Estimates, from a fitted model

For each compound: ML-estimated second-order elastic constant C12 [GPa]; ML-estimated formation enthalpy [eV/atom]; ML-estimated Young's modulus E [GPa]
Ta0.3W0.7: 190 -0.08 329
Sn4Si0.0265P2.6235: 32 -0.15 84
zinc indium copper sulfide Zn3In2Cu3S9: 49 -0.70 74
Rb2PtBr6: 10 -1.2 17.8
Rh3C: 200 -0.01 244
F2: 3.6 -0.22 8.9
lutetium bromide LuBr3: 10 -2.1 24.0
Mg0.99Mn0.01O2H2: 43 -1.9 88
ruthenium carbide RuC: 210 0.11 399
B0.2Ti0.8: 90 -0.32 194
intermetallic CrRbAl2: 18 -0.01 39.8
NiC12: 130 0.21 305
SrSiTeO6: 110 -2.4 149
B2O2(CN2): 43 -1.3 57
zinc cobalt germanide Zn3Co4Ge (R-3m): 130 -0.17 210
Zn0.74Fe0.18Mg0.048Pb0.032Al1.99O4: 170 -3.0 262
Te0.9Se0.1: 9 -0.03 41.1
Rb2CeCl6: 10 -2.3 18.2
Si0.5Ge0.5C: 110 -0.10 392
ordered Cs0.5K0.5Br: 6.6 -2.1 18.0
potassium palladium bromide K2PdBr6: 13 -1.1 17.4
SBrCl7: 5.1 -0.31 10.9
Gd2CBr2: 31 -1.5 52
Zr2Mn2In: 65 -0.29 152
intermetallic Co1.7Cu2.3: 110 0.06 163
Fd-3m Co0.037Zn0.703Fe0.18Mg0.08Al2O4: 170 -3.0 267
bismuth nitride BiN: 50 0.37 125
sodium manganese zinc fluoride Na3Mn2Zn2F15: 32 -2.7 55
intermetallic Ti3In7 (Im-3m): 55 -0.22 120
intermetallic WNbV (Im-3m): 170 -0.05 179
MoSeV: 90 -0.52 143
RbTe2F9: 14 -2.3 24.9